Formula  Space group  Theory  Vacuum work function [eV]
CoRh5(121)  Pmmm  ML-r2SCAN  5.08